Source of all values: a machine-learned model estimating the named method's output, not calculations or measurements. Some random noise has been added.

Q: What is the ML-estimated r2SCAN bulk-to-interface transfer energy (dopant energy at the best interface site minus that in the semiconductor) for Li at an interstitial site located at the Si(111)/WGe2 (MoSi2 type) boundary (remark: an idealized interface)? A: about -0.3 eV.
The ML-estimated r2SCAN result for the work of adhesion (energy per area to part the interface into relaxed surfaces, leaving the impurity where the energy is lower) of Pt(111) deposited over N impurities at 5.8e14 cm⁻² on YOF(0001) (rhombohedral oxyfluoride structure) (remark: not checked against measurements) is about 0.21 J/m².
Question: For Si occupying one O site and C on the O sublattice on neighbouring sites in rutile SnO2, what is the defect-pair binding energy (all species neutral, positive for attraction) in ML-estimated HSE06? Answer: 2.4 eV.
[ML-estimated r2SCAN] The dopant segregation energy for interstitial Ti at an interface site in the Pb/Si(111) stack (remark: an idealized interface) is -0.8 eV.
Here the binding energy of the added interstitial for Mo at an interstitial site held at the vacancy-centred P4V cluster in silicon (remark: all defects neutral) is given by ML-estimated HSE06 as about 1.7 eV.
Method: ML-estimated r2SCAN; property: segregation energy (final minus initial energy as the dopant leaves the semiconductor interior for the best interface site); structure: interstitial Zn at the plane of contact between Ca5Ge3 (relaxed from COD 1525750) and SiGe(110) (remark: an idealized interface); value: -2.7 eV.
For the Ti2Pd/Ge(110) heterointerface hosting the Co interstitial (remark: an idealized interface), the ML-estimated r2SCAN interfacial dopant segregation energy is about -2.9 eV.
